ML-r2SCAN shifted to the HSE06 gap predicts that F4GeZn (No. 62) has an estimated blueshift of the absorption onset from the bandgap of 0.22 eV.

ML-r2SCAN+rVV10 shifted to the HSE06 gap gives Mo2H9MgNSe (Pnma) an estimated blueshift of the absorption onset from the bandgap of 0.19 eV.

ML-r2SCAN+rVV10 shifted to the HSE06 gap gives TcFCl3 (I41/a) an estimated blueshift of the absorption onset from the bandgap of 0.06 eV.

ML-r2SCAN+rVV10 shifted to the HSE06 gap predicts that ordered GeSe0.875S0.125 (No. 2) has an estimated blueshift of the absorption onset from the bandgap of 0.29 eV.

ML-r2SCAN shifted to the HSE06 gap predicts that BrMoO4Sb (No. 7) has an estimated blueshift of the absorption onset from the bandgap of 0.15 eV.

ML-r2SCAN shifted to the HSE06 gap predicts that PON (P41) has an estimated blueshift of the absorption onset from the bandgap of 0.43 eV.

ML-r2SCAN+rVV10 shifted to the HSE06 gap gives CuZnTeI (R3m) an estimated blueshift of the absorption onset from the bandgap of 0.08 eV.

ML-r2SCAN+U shifted to the HSE06 gap predicts that MnMo2O8 (No. 21) has an estimated blueshift of the absorption onset from the bandgap of 0.18 eV.